Learned estimates of DFT results for possibly hypothetical materials (not simulated directly)

TbPN4O10 (P222, #16), (001) facet, from the bulk band edges by ML-DFT-r2SCAN (remark: 4f levels left out) => IP 8.8 eV
K3Na2ReO6 (C2/m, #12) by ML-DFT-r2SCAN => electron band mass 1.8 m_0